Machine-learning estimates, not calculations

{"compound": "CdTe", "system": "vacancy-mediated Sr diffusion on the Cd sublattice, 2- charge state", "method": "ML-r²SCAN", "migration barrier [eV]": 1.48}
{"compound": "Si", "system": "Cr_i migration, neutral charge state", "method": "surrogate r²SCAN", "migration barrier [eV]": 0.98}
{"compound": "romarchite (SnO)", "system": "Fe–Nb defect pair (Fe_Sn–Nb_Sn)", "method": "estimated HSE06", "association energy for Fe_Sn (q = +1) + Nb_Sn (q = +1) -> (Fe_Sn–Nb_Sn) (q = +2) (energy released on pairing) [eV]": -0.14}
{"compound": "wurtzite AlN", "space_group": "P63mc", "system": "Ga on Al's site next to Sn on Al's site", "method": "estimated HSE06", "association energy for neutral pair from neutral constituents (energy released on pairing) [eV]": 0.01}
{"compound": "bixbyite In2O3", "system": "As–Zr defect pair (As_O–Zr_In)", "method": "ML-estimated HSE06", "remark": "shallow levels aren't counted", "trap depth E_c − E_t (4+/2+) [eV]": 1.43}
{"compound": "monoclinic ZrO2", "system": "Ga–Si defect pair (Ga_Zr–Si_O)", "method": "ML-estimated HSE06", "remark": "shallow levels aren't counted", "trap depth E_c − E_t (2-/3-) [eV]": 1.52}
{"compound": "GaN", "system": "Fe–W defect pair (Fe_Ga–W_Ga)", "method": "ML-HSE06", "association energy for neutral pair from neutral constituents (energy released on pairing) [eV]": 0.89}
{"compound": "CuAu-I ordered InGaAs2", "space_group": "P-4m2", "system": "Ba on In's site next to Sr on In's site, an ordered alloy", "method": "ML-predicted HSE06", "association energy for Ba_In (q = 0) + Sr_In (q = -1) -> (Ba_In–Sr_In) (q = -1) (energy released on pairing) [eV]": 0.04}
{"compound": "bixbyite Y2O3", "system": "vacancy-mediated Ga diffusion on the O sublattice, 1+ charge state", "method": "estimated r²SCAN", "migration barrier [eV]": 2.49}
{"compound": "alpha-Al2O3", "space_group": "R-3c, rhombohedral", "system": "Ca–F defect pair (Ca_Al–F_O)", "method": "ML-estimated HSE06", "association energy for Ca_Al (q = -1) + F_O (q = +1) -> (Ca_Al–F_O) (q = 0) (energy released on pairing) [eV]": 0.96}
{"compound": "m-HfO2", "system": "Se–Li defect pair (Se_O–Li_i)", "method": "ML-estimated HSE06", "association energy for E_F = E_v + E_g/2 (energy released on pairing) [eV]": 0.16}
{"compound": "hexagonal La2O3", "system": "vacancy-mediated Ni diffusion on the La sublattice, 4+ charge state", "method": "surrogate r²SCAN", "migration barrier [eV]": 2.28}